A fitted model's guesses for possibly hypothetical materials (not first-principles results).

## Co2FeTc [Cmcm]
ML-r²SCAN results
intrinsic resistivity at 300 K: 34.9 μΩ-cm

## SiTi4 [Pbcm]
ML-r²SCAN results
intrinsic resistivity at 300 K: 174 μΩ-cm

## C3SiTi4 [P63/mmc]
ML-r²SCAN results
intrinsic resistivity at 300 K: 20.8 μΩ-cm

## TaNbSi [P3212]
ML-r²SCAN results
intrinsic resistivity at 300 K: 58 μΩ-cm

## N2Sn2Sr3 [P21/m]
ML-r²SCAN results
intrinsic resistivity at 300 K: 39.8 μΩ-cm

## HoCuAs2 [P4/nmm]
ML-r²SCAN results
intrinsic resistivity at 300 K: 19.1 μΩ-cm

## Mn3ScN4 [Pm-3m]
ML-r²SCAN results
intrinsic resistivity at 300 K: 39.4 μΩ-cm

## AsMg2Rh2 [P4/mbm]
ML-r²SCAN results
intrinsic resistivity at 300 K: 31.4 μΩ-cm

## Fe4Mg2PdSn [Cmcm]
ML-PBEsol with spin–orbit coupling results
intrinsic resistivity at 300 K: 23.6 μΩ-cm

## DyMgZnAl2 [I4mm]
ML-r²SCAN results
intrinsic resistivity at 300 K: 13.4 μΩ-cm

## Co2Hf3Pd12Rh6Sn [Fm-3m]
ML-r²SCAN results
intrinsic resistivity at 300 K: 31.7 μΩ-cm

## Sc8Ti16Sn7GeN8 [Pmm2]
ML-r²SCAN results
intrinsic resistivity at 300 K: 69 μΩ-cm

## YNiPb [Pbcn]
ML-r²SCAN results
intrinsic resistivity at 300 K: 41.7 μΩ-cm

## ordered Mg1.5Zn4.5Ag [Immm]
ML-r²SCAN results
intrinsic resistivity at 300 K: 11.0 μΩ-cm

## LuN2Sc2 [P-3m1]
ML-r²SCAN results
intrinsic resistivity at 300 K: 18.9 μΩ-cm

## InRu2Sc [I41/amd]
ML-PBEsol results
intrinsic resistivity at 300 K: 34.1 μΩ-cm

## CaGa8Nd3Pt9 [P2/c]
ML-r²SCAN results
intrinsic resistivity at 300 K: 54 μΩ-cm

## Nb6AlSb [Fm-3m]
ML-r²SCAN results
intrinsic resistivity at 300 K: 91 μΩ-cm

## AgAl4Au4Cu2Ir [Pc]
ML-r²SCAN results
intrinsic resistivity at 300 K: 14.0 μΩ-cm

## AlIr2Mn [R-3m]
ML-PBEsol results
intrinsic resistivity at 300 K: 24.9 μΩ-cm

## O12TaTm6 [Cm]
ML-r²SCAN results
intrinsic resistivity at 300 K: 86 μΩ-cm

## Cu8Si [I4/mmm]
ML-r²SCAN results
intrinsic resistivity at 300 K: 4.8 μΩ-cm

## BiIn4O8Pd3 [P-1]
ML-r²SCAN results
intrinsic resistivity at 300 K: 24.3 μΩ-cm

## NiPt [R-3m]
ML-PBEsol with spin–orbit coupling results
intrinsic resistivity at 300 K: 4.9 μΩ-cm

## C4Fe2NaY [Amm2]
ML-r²SCAN results
intrinsic resistivity at 300 K: 85 μΩ-cm

## Mg7Na2 [P2/m]
ML-PBEsol with spin–orbit coupling results
intrinsic resistivity at 300 K: 12.1 μΩ-cm

## Ga3PdZr2 [Cm]
ML-r²SCAN results
intrinsic resistivity at 300 K: 46 μΩ-cm

## Mo3Ta3W2 [Immm]
ML-r²SCAN results
intrinsic resistivity at 300 K: 4.9 μΩ-cm

## Ga4Ir3Ru5Pt2 [Pm]
ML-PBEsol results
intrinsic resistivity at 300 K: 34.7 μΩ-cm

## Pt3Rh3Sc2 [P3m1]
ML-r²SCAN results
intrinsic resistivity at 300 K: 21.1 μΩ-cm

## Au5Ge2In3Sc5 [Cmcm]
ML-r²SCAN results
intrinsic resistivity at 300 K: 56 μΩ-cm

## BSn [R-3m]
ML-r²SCAN results
intrinsic resistivity at 300 K: 7.9 μΩ-cm